Estimates, from a fitted model

For each compound: ML-estimated bandgap [electron volts]; ML-estimated melting point T_m [K]; ML-estimated bulk modulus [GPa]; ML-estimated Debye temperature [K]
Ca₀.₉₅Fe₀.₀₅O (calcium iron oxide): 4.5 2500 118 628
CsLu₂PS₆: 3.0 1400 32.1 209
Ba₀.₇₅Sr₂.₂₅Bi₂Te₂S₄: 1.0 1300 41.2 207
C₀.₅₉Si₀.₄₁: 2.9 2700 240 1168
Pr₃MnSeCl₃O₈: 2.3 1300 73 304
SnTe₀.₈Se₀.₂: 0.21 1000 40.7 199
Cd₅NiO₆ (cadmium nickel oxide): 2.1 1500 151 341
Sc₃GaS₆ (scandium gallium sulfide): 2.2 1600 82 375
K4V2WO10: 3.2 1100 34.3 292
MnZnN₂ (manganese zinc nitride): 1.2 1500 146 480
Ti0.99Ta0.01O2: 3.2 2100 210 752
Cs3PrGa4As2O14: 4.6 1400 57 313
CeGe₀.₄Ti₁.₆O₆: 3.0 1800 162 486
Eu0.97SeSn0.03: 2.1 2000 51 225
MgZnCd₂Se₄ (magnesium zinc cadmium selenide): 2.4 1400 54 214
NiTe₂MoO₉: 2.7 1100 65 358
Ca₄Si₀.₀₈Ti₂.₉₂O₁₀: 3.5 2000 160 606
Sn₀.₉₅Hf₀.₀₅S₂ (tin hafnium sulfide): 2.1 1100 30.8 230
Ge0.1Pb0.5Se0.9S0.5: 1.2 830 29.2 160
YO₆ (yttrium oxide): 1.9 640 27.9 302
RbPbBr₂.₄₅Cl₀.₅₅: 2.7 720 16.3 124
Ca5SiGe3O13: 5.5 1800 94 453
CsEuSe₂ (cesium europium selenide): 1.6 1400 33.8 164
Se₀.₀₁S₀.₉₉: 2.7 360 9.4 184
Al₀.₀₄Ga₀.₉₆As (aluminum gallium arsenide): 1.5 1400 74 343
MgInGaS₄ (magnesium indium gallium sulfide): 3.2 1300 51 285
MnAsS: 1.2 1200 54 322
Cs8Cu2Mo3Cl24: 1.6 730 14.6 150
Cd₅Te₄S: 1.5 1300 45.5 163
BaPt(IO₃)₄: 2.3 860 36.1 213
KRb₅PrScCl₁₂: 5.6 960 16.9 183
Li2Te0.6Si0.4Se3: 1.8 820 26.5 213